{"formula": "omega-Hf", "case": "dilute Sb solute", "xc": "ML-r²SCAN", "enthalpy of solution from the pure element [eV]": -0.82}